Within ML-DFT-r2SCAN, Ba2SrNb5O15 [P4/mbm, tetragonal] is found to have a formation energy of -3.15 eV/atom.